Machine-learning estimates, not calculations

When Re(0001)/Hf-ended SrHfO3(101) is calculated with surrogate r2SCAN+rVV10 (remark: this method failed a lab check: a work of adhesion's change between two substrates), the work of separation is 1.52 J m-2. When Sb2S3(101) (Pnma) covered by CaHI(001) (P4/nmm) is calculated with surrogate r2SCAN+rVV10, the work of separation is 0.17 J m-2. When Pmmn Cu3Al(001) on R-3 BaSnF6(01-12) is calculated with surrogate r2SCAN+rVV10 (remark: this method failed a lab check: work of separation), the work of separation is 0.59 J m-2. When ZnTe(111)B (F-43m) covered by KLaS2(0001) (R-3m) is calculated with surrogate r2SCAN+rVV10, the work of separation is 0.55 J m-2. When P63/mmc Cd(10-11) on P42/mnm GeO2(100) is calculated with surrogate r2SCAN+rVV10 (remark: this method failed a lab check: work of separation), the work of separation is 0.7 J m-2. When Ba2PbO4(110) (I4/mmm) covered by NiAl(110) (Pm-3m) is calculated with surrogate r2SCAN+rVV10 (remark: this method failed a lab check: work of separation), the work of separation is 1.97 J m-2. We ran surrogate r2SCAN+rVV10 on Ce(001)/Ti-ended Ti2AlC(0001) (remark: this method has passed no lab check, and failed one on pairs that react) and found that its work of separation is 2.94 J m-2. When CdF2(111) (Fm-3m) covered by Sn(100) (I41/amd) is calculated with surrogate r2SCAN+rVV10 (remark: this method failed a lab check: work of separation), the work of separation is 0.46 J m-2.